Surrogate-model predictions

According to surrogate r2SCAN+rVV10, I4/mcm CuAl2(101) on P-3m1 MgAl2C2(0001) (remark: this method failed a lab check: work of separation) has an ideal work of separation of 1.55 J/m².
At the surrogate r2SCAN+rVV10 level, P6/mmm YGa2(0001) on P63/mmc LaSeF(10-12) (remark: this method failed a lab check: work of separation) shows an ideal work of separation of 1.56 J/m².
According to surrogate r2SCAN+rVV10, Au (110) deposited on InP (100) (remark: this method failed a lab check: work of separation) has an ideal work of separation of 2.13 J/m².
At the surrogate r2SCAN+rVV10 level, Pm-3m LaPb3(100) on Cmcm BaPd(010) shows an ideal work of separation of 1.1 J/m².
According to surrogate r2SCAN+rVV10, P213 PdGa(100) on R-3m ScAlCO(01-12) (remark: this method failed a lab check: work of separation) has an ideal work of separation of 1.2 J/m².
At the surrogate r2SCAN+rVV10 level, Sc(0001) on Si3N4(10−10) (α-silicon nitride structure) (remark: this method failed its lab check) shows an ideal work of separation of 3.6 J/m².
At the surrogate r2SCAN+rVV10 level, CdO (100) deposited on Cs₂P₃ (111) shows an ideal work of separation of 0.44 J/m².
According to surrogate r2SCAN+rVV10, Fe₃O₄ (111) deposited on SrCaGe (100) (remark: this method failed a lab check: work of separation) has an ideal work of separation of 2.21 J/m².